Estimated by a model fitted to DFT

| crystal | system | functional | E<sub>b</sub> (Pd<sub>C</sub> (q = +1) + Sn<sub>C</sub> (q = 0) ⇌ (Pd<sub>C</sub>–Sn<sub>C</sub>) (q = +1), energy cost of separating the pair) [eV] |
|---|---|---|---|
| 4H-SiC | Pd<sub>C</sub>-Sn<sub>C</sub> pair | estimated HSE06 | 0.49 |